C₁₂H₁₂ScCuSn₃O₇ [P1̄] | ML-r²SCAN+rVV10 | estimated energy gap 2.53 eV
Re on O-terminated diamond(111) | ML-r2SCAN | interface energy -2.29 J m⁻²
MnNb₅Te₁₀ [P1̄] | ML-HSE06 | estimated energy gap 0.00 eV
Sr₄H₂SCl₄ [Cmc2₁] | ML-r2SCAN | elastic shear modulus 18.2 GPa
(011) Sr₃Co₂O₅ surface [Immm], from the bulk band edges | ML-r²SCAN+U | valence band maximum below the vacuum level 3.18 eV
AlSb [P4/n] | ML-r²SCAN+rVV10 (remark: without LO-TO splitting) | highest phonon wavenumber at q = 0 (without LO–TO splitting) 350 cm^-1
ordered SrHf₀.₂₅Zr₀.₅Ti₀.₂₅N₂ [Cm] | ML-r2SCAN | estimated energy gap 0.93 eV
DyAg₂Ge₂ [I4/mmm] | ML-r2SCAN | elastic shear modulus 43.2 GPa
(100) TiTe surface [I4₁md] | ML-r2SCAN | γ_surf 0.86 J m⁻²
CaIn₇Ir₂Rh₄ [P6₃/mmc] | ML-PBEsol | heat of formation -0.35 eV per atom
Bi₂CuSnO₆ [P2₁/m] | ML-r2SCAN | effective mass (holes) 3.6 m_0
(011̄2) HgAl₂Se₂ surface [R3̄m] | ML-r²SCAN+rVV10 | valence band maximum below the vacuum level 5.69 eV
F-43m ZnS(110) on I4/mmm PbF4(001) | ML-r²SCAN+rVV10 (remark: this method failed a lab check) | separation work 0.84 J m⁻²
monolayer SnSe on W(111) | ML-r²SCAN+rVV10 | work of adhesion W_adh for rigid separation 4.11 J m⁻²
Ga₆Se₃O₂ [R3̄m] | ML-r²SCAN+rVV10 | incompressibility 42.1 GPa
Ba3YRuO6 [R-3c] | ML-r2SCAN (remark: without LO-TO splitting) | highest phonon wavenumber at q = 0 (without LO–TO splitting) 561 cm^-1
glassy Bi₀.₅₁Hf₀.₄₉OxNy (N/(N+O) = 0.3) | ML-r2SCAN (remark: a learned potential made the glass) | zero-frequency dielectric constant 26.0
α-In₂Se₃ monolayer (tetrahedral In down)/Cu (100) interface | ML-r²SCAN+rVV10 | work of adhesion W_adh for rigid separation 0.85 J m⁻²
NiPa2O6 [P-42m] | ML-r2SCAN | static dielectric constant ε0 27.8
C in the Mo matrix (T = 550 K) | ML-r2SCAN | free energy of grain boundary segregation -2.27 eV
roterbärite (BiCuPdSe₃), Ti incorporated on the Bi sublattice, at the allowed chemical potentials that minimize its formation energy | ML-r²SCAN with HSE06 band edges (remark: further charges may be stable) | formation energy for EF in the middle of the band gap 1.60 eV
(0001) Sn₃Te₂O₁₂ surface [R3̄] | ML-r2SCAN | valence band maximum below the vacuum level 7.89 eV
Ba2LiScSi3O10 [Pna21] | ML-r2SCAN | effective mass (holes) 10.9 m_0
ordered Al₀.₅Ga₀.₅Te₀.₂₅Se₀.₅S₀.₂₅ [I4/mmm], missing S atom | ML-HSE06 (remark: further charges may be stable) | ε(0/−) − Ev 0.71 eV
crystalline Pb₃Mo on an amorphous HfO₂ substrate | ML-r2SCAN (remark: a learned potential made the glass; this method failed a lab check) | WF_eff 4.11 eV
Y2Pd3PtAl4 [P-4m2] | ML-r2SCAN | heat of formation -0.97 eV per atom
HfTa2CoB3 [Cmcm], (130) surface | ML-r2SCAN | workfunction 4.42 eV
Si0.34375Ge0.65625/Si0.75Ge0.25 on Si0.5Ge0.5(001) | ML-HSE06 with spin–orbit coupling (remark: this method failed a lab check) | valence band step from Si₀.₇₅Ge₀.₂₅ to Si₀.₃₄₃₇₅Ge₀.₆₅₆₂₅ 0.31 eV
Sr₃Al₂Ga₆WO₁₈ [P4₂/mnm] | ML-r2SCAN | average electron effective mass 1.17 m_0
ordered Cs₀.₅Na₀.₅InO₂ [R3̄m] | ML-r2SCAN | clamped-ion dielectric permittivity ε(∞) 3.79
YMo₂SbO₉ [C2/c], Ru incorporated on the Mo sublattice | ML-HSE06 (remark: further charges may be stable) | ε(0/−) − Ev 2.02 eV
crystalline Zr₃TiN₄ on an amorphous Al₂O₃ substrate | ML-r2SCAN (remark: a learned potential made the glass) | work of adhesion Wad for rigid separation 1.63 J m⁻²